LaAl3O6 (space group C2/c, no. 15) by ML-r2SCAN+rVV10 → effective mass of electrons 0.5 m_e
Cs3In2Sb3 (space group P-3c1, no. 165) by ML-r²SCAN → effective mass of electrons 0.3 m_e
C13H11Cl2NO2Se (space group P-1, no. 2) by ML-r2SCAN+rVV10 → effective mass of electrons 6 m_e
C10H10AgF6N4PS (space group P21212, no. 18) by ML-r2SCAN+rVV10 → effective mass of electrons 5 m_e
CsCrO3Br (space group Pnma, no. 62) by ML-r²SCAN → effective mass of electrons 11 m_e
ZnSiSb2 (space group I-42d) by ML-r2SCAN+rVV10 → effective mass of electrons 0.3 m_e
In2Fe(SO4)F3 (space group P21/c, no. 14) by ML-r2SCAN+U → effective mass of electrons 10 m_e
Li13MnFe6O18 (space group Cmcm, no. 63) by ML-r2SCAN+U → effective mass of electrons 9 m_e
RuGa3 (space group P42/mnm, no. 136) by ML-r²SCAN → effective mass of electrons 0.9 m_e
La(BH4)3 (space group Fdd2, no. 43) by ML-r²SCAN → effective mass of electrons 4 m_e
NaLiSnSe2 (space group P3m1, no. 156) by ML-r²SCAN → effective mass of electrons 0.3 m_e
LaYAl2N4 (space group Pm, no. 6) by ML-r2SCAN, without spin-orbit coupling, over all directions → effective mass of electrons 0.6 m_e